These calculated values have been blurred a little, so none is exact.

If you need the segregation energy from the bulk for P for Ge in the film (site 11, with 6 Ti and 2 Si as neighbours) at a contact of amorphous Ti0.50(Si,Ge)0.50 on Si0.5Ge0.5, sample 10, approximate HSE06 (VASP, unrelaxed, k points: 2) gives about -1.3 eV.
The table lists the approximate HSE06 hybrid DFT binding energy (positive if they attract) (between neutral defects) for the N–F complex ($\mathrm{N_{i}}$–$\mathrm{F_{C}}$) in 4H-SiC (P6$_3$mc) (remark: F_C–N_i can rearrange into a lower defect; N_i can rearrange into a lower defect) as about 3.6 eV.
This section concerns the Ge–Al complex ($\mathrm{Ge_{Ga}}$–$\mathrm{Al_{Ga}}$) in monoclinic Ga$_2$O$_3$, whose binding energy (positive if they attract) (between neutral defects) in approximate HSE06 hybrid DFT is 0.3 eV.
Question: For Cl on Se's site next to In on Zn's site in zinc-blende ZnSe (F-43m), what is the transition level below conduction band (+2/0) in approximate HSE06 hybrid DFT? Answer: 1.45 eV.
Approximate r2SCAN meta-GGA | vanadium in Rh at 800 K | free energy of segregation to grain boundaries | 0.07 eV
Next is the Si$_{0.75}$Ge$_{0.25}$/Si(001) heterojunction with Te on an interfacial Ge or Si site (2D concentration of 0.84×10¹⁴ atoms per cm²) (remark: the alloy is an ordered stand-in), where approximate r2SCAN meta-GGA puts the segregation energy (from the interior of Si) at 0.01 eV.
With the approximate r2SCAN meta-GGA functional, the unrelaxed work of separation for largely disordered HfPt on amorphous HfO2 with 2 O/nm² between them (remark: a learned potential made the glass) works out to 4.25 J/m².
The entry for the Y–Ti complex ($\mathrm{Y_{Hf}}$–$\mathrm{Ti_{Hf}}$) in monoclinic HfO$_2$ records the approximate r2SCAN meta-GGA transition level above valence band (-2/-3) as 4.3 eV.
Within the approximate r2SCAN with HSE06 band edges approximation, the electron barrier for the GaN(0001)–Fe$_3$Pt interface (remark: this method failed its lab check) takes the value 1.8 eV.
The value we adopt for the approximate r2SCAN meta-GGA top of the highest hop in which the guest moves of the Ga–vacancy pair moving on the Zn sublattice in ZnS (F-43m, zinc-blende, -1 charge state) is about 1.42 eV.
